| compound | symmetry | functional | result |
|---|---|---|---|
| Cu2MoO5 | C2/m | ML-HSE06 | electronic dielectric constant 3.96 |
| X$_{1}$-La$_{2}$SiO$_{5}$ (100) deposited on trigonal selenium (10-10) | - | ML-r2SCAN+rVV10 with HSE06 band edges | valence band lineup (film measured from the substrate) -1.55 eV |